Machine-learning estimates, not calculations

1. rhodium(111) deposited on wurtzite-structured aluminum nitride (11−20): surrogate r2SCAN+rVV10 (remark: this method failed its lab check) work of separation 2.5 J m⁻²
2. P63mc ZnO(10-10) on C2/m HgCdO2(100): surrogate r2SCAN+rVV10 work of separation 0.9 J m⁻²
3. P63/mmc PdTe(0001) on R-3m Bi2Te2S(0001): surrogate r2SCAN+rVV10 (remark: this method failed a lab check: work of separation) work of separation 0.8 J m⁻²
4. F-43m TiNiSn(100) on Fm-3m NaBr(100): surrogate r2SCAN+rVV10 work of separation 0.8 J m⁻²
5. KYS2(10-14)/potassium niobate (010) junction: surrogate r2SCAN+rVV10 work of separation 0.8 J m⁻²
6. tantalum dioxide (110)/ScPt(110) junction: surrogate r2SCAN+rVV10 work of separation 1.9 J m⁻²
7. scandium monoselenide (100)/diplatinum silicide (112) junction: surrogate r2SCAN+rVV10 work of separation 2.2 J m⁻²
8. dimolybdenum boride (001)/scandium monoselenide (100) junction: surrogate r2SCAN+rVV10 work of separation 2.2 J m⁻²